Approximate values from a learned model for materials that may not exist (not first-principles results)

Within ML-HSE06 on a learned potential's paths, Ba migration by the interstitial mechanism in BaMg2P2 (I4/mmm) (charge: 3, path: the easiest) is found to have a migration barrier of 0.89 eV.
Vanadium diffusion via vacancies in V3NbTa3Se3S18 (No. 6) (ion charge: 3, path: the easiest) was studied in ML-r²SCAN+rVV10 on a learned potential's paths, where its migration barrier equals 1.85 eV.